None of the values below was calculated or measured; each is a machine-learned estimate of what the named method would yield. Some random noise has been added.

In ML-predicted DFT-HSE06, the binding energy (positive if they attract) (between neutral defects) associated with a pair made of a B-on-Si substitution and an interstitial Nb atom in zinc blende GeSi (alloy in an ordered configuration) is about 1.7 eV.
For the interface between TiN(001) and OsO₂(110) (rutile structure) containing S impurities at 7.5e14 cm⁻² (remark: this method has passed no lab check, and failed one on pairs that react), we find the ML-predicted r2SCAN+rVV10 work of separation (relaxed separated slabs minus the joined interface, per unit area, with the impurity on its preferred side) to be about 1.84 J/m2.
The ML-predicted DFT-r2SCAN prediction for the segregation energy per dopant atom of one C atom in place of a host Ge atom at the interface of NiGa on Ge(100) (remark: an idealized interface) is -0.42 eV.
Based on ML-predicted DFT-HSE06, the pair binding energy (neutral defects, energy cost of separating the pair) for the Ni_i-Cu_i associate in B4 ZnO is estimated at about 0.78 eV.
The value we adopt for the ML-predicted DFT-r2SCAN segregation energy (negative when the best interface site is more stable than a site inside the semiconductor) of the Yb (fcc)/Si(100) heterointerface hosting the Cu interstitial (remark: an idealized interface) is about -1.7 eV.
Density functional theory with ML-predicted DFT-HSE06 puts the binding energy (positive if they attract) (between neutral defects) for Na(i)–Ru(Sc) in cubic Sc2O3 (Ia-3) at 1.25 eV.
Modelling a boron–carbon defect pair (B(i)–C(Ge)) in diamond-cubic germanium (Fd-3m, #227) with ML-predicted DFT-HSE06, one finds that the binding energy (positive if they attract) (between neutral defects) is 2.4 eV.
Method: ML-predicted DFT-r2SCAN; property: segregation energy (minimum dopant energy over interface sites minus its energy within the semiconductor); structure: S on the Si sublattice sitting between the Zn film and the SiGe(110) surface (remark: an idealized interface); value: -2.65 eV.
The value we adopt for the ML-predicted r2SCAN+rVV10 relaxed work of separation (impurity left on the energetically preferred surface) of TiN(001)/LaPO₄(010) (monazite structure) with an amount of Si equivalent to 0.61 ML between film and substrate (remark: this method failed a lab check: a work of adhesion's change between two substrates) is 0.34 J/m2.
The interstitial trapping energy obtained with ML-predicted DFT-HSE06 for diamond cubic Si containing an extra W atom between lattice sites attached to the dopant-decorated vacancy Ge2V (remark: all defects neutral) is 3.0 eV.
Turning to a single Te atom replacing Si at the buried interface of TiCu₂Al (relaxed from COD 1541231)-covered Si(111) (remark: an idealized interface), the ML-predicted DFT-r2SCAN interface segregation energy (referenced to the dopant inside the semiconductor, negative if the best interface site attracts it) amounts to -1.9 eV.
Our ML-predicted DFT-HSE06 estimate of the E$_{b}$ for neutral pair from neutral constituents (energy released on pairing) for an interstitial sulfur atom neighboring an interstitial zirconium atom in wurtzite beryllium oxide (P6$_{3}$mc, no. 186) is 5.9 eV.
The ML-predicted DFT-HSE06 binding energy E$_b$ (neutral defects, > 0 is attractive) for the W–P complex (W$_\text{Cu}$–P$_\text{O}$) in cuprite red copper oxide is 1.1 eV.
Method: ML-predicted DFT-HSE06; property: Eb (positive means attraction) for neutral defects; structure: the Se_O–O_i pair in wurtzite zinc oxide; value: -0.03 eV.
Next is the Bi(Si)–Ga(Si) complex in zinc-blende SiGe (ordered alloy structure), where ML-predicted DFT-HSE06 puts the binding energy (positive if they attract) (between neutral defects) at 1.3 eV.
Here the pairing energy (positive if bound) for neutral pair from neutral constituents for the S interstitial paired with Bi substituting for Al in corundum (Al2O3) is given by ML-predicted DFT-HSE06 as 4.7 eV.
For Al(111)/V-terminated VB₂(0001) (aluminium diboride structure) with an amount of H equivalent to 3/4 ML between film and substrate (remark: this method has passed no lab check, and failed one on pairs that react), the separation energy per unit area (after relaxation, impurity kept on the side that minimizes the energy) at the ML-predicted r2SCAN+rVV10 level of theory is 1.8 J/m2.
According to ML-predicted DFT-HSE06, the binding energy (energy released when two neutral defects form a neutral pair) for a single W adatom and the Sc adatom side by side in ML MoS₂ equals 2.2 eV.
